Calculated results with some random noise added

approximate HSE06 predicts that C(Si)–Zr(Si) in α-quartz SiO2 has a pairing energy ((C(Si)-Zr(Si))^-1 formed from C(Si)^0 + Zr(Si)^-1, positive if bound) of 1.33 eV. approximate HSE06 gives N(O)–Y(Zr) in m-ZrO2 (remark: N_O–Y_Zr(+6) has rearranged away from the named sites; the host may rearrange around N_O–Y_Zr(+6); N_O–Y_Zr(+6) may not be converged; the host may rearrange around Y_Zr(+1)) a pairing energy (Fermi level at the host's own trapped hole's level, positive if bound) of 1.08 eV.